Estimates, from a fitted model

# ML-estimated bulk modulus K [GPa]
VOs₃, 333
LaGe₃, 67
LiB2, 100
Na₀.₅₅Ca₀.₄₆Zn₀.₄₅Ti₀.₅₄Si₂O₆, 103
Y8Ge3Se8S2, 68
AgTe₄Ni, 50.0
Cr₂GeS₄, 65
Ti₂SiC, 179
SbSe, 39.8
MnNiP, 131
HCr(SiO₃)₂, 103
BiOBr₀.₉I₀.₁, 41.8
RuSn, 143
Sc0.5Ce0.19F3.81, 16.3
Ti₁.₈V₀.₂O₃, 201
NdPr₃, 30.2